Q: What does ML-r2SCAN meta-GGA give for RhLaBN (113) [P4/nmm]?
A: The work function is 2.88 eV.

Q: What does ML-r2SCAN+rVV10 give for C₆H₁₀O₃ [R-3m]?
A: The estimated band gap is 5.64 eV.

Q: What does ML-r2SCAN meta-GGA give for the (10-11) surface of BaCo6S8 [R-3]?
A: The surface energy is 0.52 J/m2.

Task: estimate the ML-r2SCAN meta-GGA result for KCa2BiF8 [I4/mmm].
Answer: estimated band gap 5.71 eV

Task: estimate the ML-HSE06 hybrid DFT result for CuLi₂I₃ (100) [Cmc2₁] (from the bulk band edges).
Answer: ionization energy 6.44 eV

Q: What does ML-r2SCAN meta-GGA give for RuZr₃O (001) [Cmcm]?
A: The work function is 3.25 eV.

Q: What does ML-r2SCAN meta-GGA give for a-Te₅₀Ge₄₁Sb₉ (remark: a learned potential made the glass)?
A: The static dielectric constant is 35.9.

Task: estimate the ML-r2SCAN+rVV10 result for TlSbS2 [C2/c] (at 300 K).
Answer: isotopically pure lattice thermal conductivity 0.72 W/(m K)